Estimated by a model fitted to DFT

ML-HSE06 run on beta-Ga2O3, W at a site normally held by Ga as a nearest neighbour of one Ca atom in place of a host Ga atom finished: complex binding energy, Ca_Ga(-1) + W_Ga(+3) → Ca_Ga–W_Ga(+2) = 1.33 eV
ML-estimated r2SCAN run on CoSi2 in Fm-3m, Te migration by the vacancy mechanism, fluorite-type, on Si's site, paired with a vacancy of Si finished: migration barrier = 2.19 eV
ML-HSE06 run on silicon, Ge atom occupying a Si site paired with a Cl_i interstitial finished: binding energy of the +1 complex = -0.05 eV
surrogate HSE06 run on 2H-AlN, nearest-neighbour configuration of Ti occupying one Al site and one C atom in place of a host Al atom (remark: shallow levels aren't counted) finished: position of the +2/+1 level above the VBM = 3.08 eV
estimated HSE06 run on germanium, S on Ge's site next to interstitial O finished: pair binding energy (S_Ge(+1) + O_i(0) → S_Ge–O_i(+1)) = 0.47 eV
estimated HSE06 run on cubic In2O3, 1NN complex of a single Mo atom replacing In with Ti occupying one In site (remark: shallow levels aren't counted) finished: transition level above valence band (+4/+3) = 1.4 eV
ML-r2SCAN run on monoclinic ZrO2, interstitially diffusing Cr in charge state +2 finished: migration barrier = 2.72 eV
ML-estimated HSE06 run on zinc-blende GaP in F-43m, Si_Ga substitution paired with a chromium atom at an interstitial site (remark: shallow levels aren't counted) finished: transition level above valence band (+2/+1) = 0.85 eV
surrogate HSE06 run on zinc-blende ZnS, complex of Zn at a S site and an O interstitial (remark: shallow levels aren't counted) finished: transition level above valence band (+2/0) = 1.39 eV
ML-estimated HSE06 run on monoclinic HfO2 in P21/c, As on O's site next to interstitial Cu finished: fixed-charge binding energy (q = +1) = 1.25 eV
ML-estimated HSE06 run on bixbyite Y2O3, Ag_Y-Si_O pair (remark: shallow levels aren't counted) finished: thermodynamic charge transition level (0/-2) from the valence band = 3.7 eV
ML-HSE06 run on wurtzite GaN, substitutional N on the Ga site and substitutional Sc on the Ga site on neighbouring sites (remark: shallow levels aren't counted) finished: E(+2/+1) − E_VBM = 0.8 eV
ML-estimated HSE06 run on alpha-Al2O3 in R-3c, 1NN complex of an extra H atom between lattice sites with one Li atom in place of a host Al atom (remark: shallow levels aren't counted) finished: thermodynamic 0/-1 level above the valence band = 1.15 eV
estimated HSE06 run on bixbyite Sc2O3, substitutional Hf on the Sc sublattice paired with a Sn atom occupying a Sc site (remark: shallow levels aren't counted) finished: 0/-2 transition level relative to the CBM (downward) = 0.31 eV
surrogate HSE06 run on rhombohedral LaAlO3, nearest-neighbour pair of the N_O substitutional defect and Cl occupying one O site finished: fixed-charge binding energy (q = +5) = -0.17 eV
surrogate HSE06 run on zinc-blende SiGe in F-43m, single Ni interstitial adjacent to As at a site normally held by Si, an ordered alloy finished: binding energy (positive if they attract) (between neutral defects) = 0.08 eV
estimated HSE06 run on crystalline InGaZnO4, with Ga and Zn ordered in rows, vacant gallium site beside barium on the indium site (remark: shallow levels aren't counted) finished: transition level above valence band (-1/-3) = 2.18 eV
ML-estimated HSE06 run on bulk 2H-WSe2, Cl on Se's site next to interstitial Na finished: complex binding energy, Cl_Se(0) + Na_i(+1) + e⁻ → Cl_Se–Na_i(0) = 0.12 eV
estimated HSE06 run on β-Si3N4, As_N-Hf_Si pair (remark: shallow levels aren't counted) finished: ε(0/-1) measured down from the conduction band edge = 1.49 eV
ML-estimated HSE06 run on cuprite (cuprous oxide), vanadium interstitial complexed with substitutional yttrium on the copper site (remark: shallow levels aren't counted) finished: E(0/+) - E_VBM = 1.6 eV
estimated HSE06 run on bromellite (BeO), Cu occupying one Be site adjacent to substitutional Ta on the Be site finished: binding energy of the complex formed via Cu_Be(-1) + Ta_Be(-1) → Cu_Be–Ta_Be(-2) = 0.33 eV
estimated HSE06 run on wurtzite ZnO, Ag on the Zn sublattice and an empty Zn lattice site on neighbouring sites finished: energy gain upon Ag_Zn(0) + v_Zn(+1) → Ag_Zn–v_Zn(+1) = 0.86 eV
ML-HSE06 run on zircon-type HfSiO4, 1NN complex of the Be_i defect with the Nb-on-Si substitution finished: binding energy when E_F lies at the valence band's top = -0.58 eV
ML-estimated r2SCAN run on quartz-type GeO2, P interstitial carrying total charge +3 finished: long-range migration barrier = 1.59 eV